Properties predicted by machine learning (not first-principles results).

WTiV4O14 (space group P-1, triclinic) by ML-r2SCAN+U -> modulus of rigidity 41.8 GPa
MgHg2Sb2O8 (space group Pnma, orthorhombic) by ML-r2SCAN+U -> modulus of rigidity 46.8 GPa
Ac2In2Ge (space group P-3m1) by ML-r2SCAN meta-GGA -> modulus of rigidity 27.3 GPa
ZrVN (space group P4/nmm, tetragonal) by ML-r2SCAN meta-GGA -> modulus of rigidity 135 GPa
LaSb2InGe (space group Cm, monoclinic) by ML-r2SCAN meta-GGA -> modulus of rigidity 30.8 GPa
La2Pd2Zn (space group P4/mbm, tetragonal) by ML-r2SCAN meta-GGA -> modulus of rigidity 21.5 GPa
LiYO2 (space group R-3m, rhombohedral) by ML-r2SCAN meta-GGA -> modulus of rigidity 41.4 GPa
Sc6Pt5Ag (space group Immm, orthorhombic) by ML-r2SCAN meta-GGA -> modulus of rigidity 41.4 GPa
K9NdTe6 (space group I4/m) by ML-r2SCAN+rVV10 -> modulus of rigidity 7.8 GPa
Y3In4Si2Ag5Pt (space group F-43m, cubic) by ML-r2SCAN meta-GGA -> modulus of rigidity 32.6 GPa
AuFe4Na2 (space group P42/mnm) by ML-r2SCAN meta-GGA -> modulus of rigidity 21.5 GPa
Ba2Sr6Si16Ru7C (space group R32, rhombohedral) by ML-r2SCAN meta-GGA -> modulus of rigidity 50 GPa
La6Sn2P3Pt (space group C2/m, monoclinic) by ML-r2SCAN+rVV10 -> modulus of rigidity 30.2 GPa
LaSnO2 (space group R-3m, rhombohedral) by ML-r2SCAN meta-GGA -> modulus of rigidity 32.8 GPa
Zn18Ga3FeIr8Rh9 (space group R3m, rhombohedral) by ML-r2SCAN meta-GGA -> modulus of rigidity 80 GPa
Nb3V4FeMo9Ru3 (space group P-4m2, tetragonal) by ML-r2SCAN meta-GGA -> modulus of rigidity 108 GPa
La2SbPRu2Au2 (space group Cmcm) by ML-DFT (PBEsol) -> modulus of rigidity 44.6 GPa
Y4MnH18IrPd7 (space group P6/mmm, hexagonal) by ML-r2SCAN meta-GGA -> modulus of rigidity 41.2 GPa
CsBaAu2Al (space group R-3m) by ML-r2SCAN meta-GGA -> modulus of rigidity 6.5 GPa
DyZrPd6 (space group P4/mmm, tetragonal) by ML-r2SCAN meta-GGA -> modulus of rigidity 77 GPa
Mg4IrCu2 (space group R-3m, rhombohedral) by ML-DFT (PBEsol) -> modulus of rigidity 37.7 GPa
Sr3Eu6P2C3S4 (space group P-1, triclinic) by ML-r2SCAN meta-GGA -> modulus of rigidity 31.1 GPa
Mn3InSnPd4Pb3 (space group Pm, monoclinic) by ML-r2SCAN meta-GGA -> modulus of rigidity 25.8 GPa
SrSi6 (space group Cmcm) by ML-r2SCAN meta-GGA -> modulus of rigidity 48.3 GPa
Ti6PbCNO (space group P-3m1, trigonal) by ML-r2SCAN meta-GGA -> modulus of rigidity 87 GPa
Sr4ScTi3O12 (space group Im-3m) by ML-DFT (PBEsol) -> modulus of rigidity 99 GPa
SrAg2Al3 (space group P6/mmm, hexagonal) by ML-r2SCAN meta-GGA -> modulus of rigidity 48.3 GPa
Ge2Pd2CdCu3 (space group P4/mmm, tetragonal) by ML-r2SCAN meta-GGA -> modulus of rigidity 26.9 GPa
ordered TiSn0.125Si0.875O4 (space group I-4, tetragonal) by ML-r2SCAN meta-GGA -> modulus of rigidity 85 GPa
Cu5BeTe8Cl8 (space group Pmm2, orthorhombic) by ML-r2SCAN+D4 -> modulus of rigidity 9.9 GPa
CaHf2Ta2MoC6 (space group C2221, orthorhombic) by ML-r2SCAN meta-GGA -> modulus of rigidity 181 GPa
Ti14B9N3 (space group C2/m) by ML-r2SCAN meta-GGA -> modulus of rigidity 161 GPa